amorphous Hf69Zr18Nb13 oxide; ML-r²SCAN+rVV10 (remark: a learned potential made the glass); Young's modulus 140 GPa
monoclinic Li5SnTe5 (C2/c); ML-r²SCAN; predicted band gap 0.00 eV
amorphous B0.93Al0.07O1.5; ML-r²SCAN with HSE06's shift (remark: a learned potential made the glass; this method failed a lab check); predicted Tauc gap 7.88 eV
GeTl (P6/mmm), (10-12) surface; ML-r²SCAN; surface energy 0.31 J/m2
TiNiAs2 (P-3m1), (01-11) surface; ML-r²SCAN; adsorption energy of H by r2SCAN 0.00 eV
NbS2 contact to 1L-MoSSe (Se side down); ML-r²SCAN+rVV10; unrelaxed work of separation 0.36 J/m²
cubic Bi2CdSe4 (Fd-3m), Se vacancy; an ML model of the study of a defect (r²SCAN, against HSE06's band edges) (remark: further charges may be stable); defect's formation energy in mid-gap, under the growth that favours it 0.58 eV
hexagonal Xe (P6_3/mmc); ML-HSE06; predicted band gap 7.11 eV
Pm-3m Sr3BiN(100) on P-3m1 Ho2O2Se(01-11); ML-r²SCAN+rVV10 (remark: this method failed a lab check); work of separation 0.93 J/m²
GaP/GaP interface, (001) orientation, at the in-plane lattice constant of GaAs; ML-HSE06+SOC (remark: this method failed a lab check); hole barrier from the first layer into the second 0.00 eV
orthorhombic Ca4AgCu3 (Pmm2); ML-LDA; energy of formation -0.16 eV/atom
InAs1−xPx (x = 0.375)/In0.75Ga0.25As0.5625Sb0.4375 interface, (001) orientation, at the in-plane lattice constant of InP; ML-HSE06+SOC (remark: this method failed a lab check); electron barrier from the first layer into the second 0.13 eV
tetragonal Rh3IrPt12 (P4/mmm); ML-r²SCAN; predicted band gap 0.00 eV
Ta2B/4H-SiC(000-1) interface; ML-r²SCAN with HSE06 band edges (remark: this method failed a lab check); electron barrier 1.28 eV
orthorhombic BiInSn4 (111) surface (Cmmm); ML-PBEsol; work function 4.09 eV
amorphous Al70H17Hf13 at 2.355 g/cm³; ML-r²SCAN+rVV10 (remark: a learned potential made the glass); formation energy 0.04 eV/atom
Mg2Cd4In6Co5Pd2 (C2/c); ML-r²SCAN; predicted band gap 0.00 eV
SrGeO3/Sr0.5Ca0.5ZrO3 on AlLuO3(001); an ML model of a dielectric-dependent hybrid+SOC (remark: this method failed a lab check); hole barrier from the first layer into the second 0.36 eV
hexagonal La2I3Cl3 (P-6); ML-r²SCAN; electronic permittivity 4.58
K2Ti2O5 (C2/m); ML-r²SCAN; mean electron mass 3.6 m_e
Ba2IrO4 (P4/mmm); ML-HSE06; electronic permittivity 4.25
monolayer PbI2 on HfSiS; ML-r²SCAN+rVV10; unrelaxed work of separation 0.23 J/m²
tetragonal Y2Rh3CuZn4 (P-4m2); ML-r²SCAN; plasma frequency 4.12 eV
hexagonal TaSi2(0001)/hexagonal WSe2(0001) interface; ML-r²SCAN+rVV10 with HSE06 band edges (remark: this method failed a lab check); electron barrier 0.46 eV
Ti3Rh5/GaN(000-1) interface; ML-r²SCAN with HSE06 band edges (remark: this method failed a lab check); electron barrier 0.97 eV
monoclinic C10H10BrZrO3 (P2_1); ML-HSE06; predicted band gap 3.38 eV
TeO3 (P6322); ML-r²SCAN; bulk modulus 164 GPa
Nb3Al2N (P4132); ML-PBEsol; energy of formation -0.80 eV/atom
monoclinic Lu2NiO4 (P2_1/c), single Ni ↔ Lu site swap, charge: 0; ML-r²SCAN+U; energy to exchange two nearby atoms 1.99 eV
Hf2ZrScAs4 (I4/mmm); ML-r²SCAN; energy of formation -1.28 eV/atom
SrAgSn3 (I4mm); ML-r²SCAN; shear modulus 11.9 GPa
KTaxSb1−xO3 (x = 0.75)/AgNbO3 interface, (001) orientation, at the in-plane lattice constant of KTaO3; an ML model of a dielectric-dependent hybrid+SOC (remark: this method failed a lab check); hole barrier from the first layer into the second -1.11 eV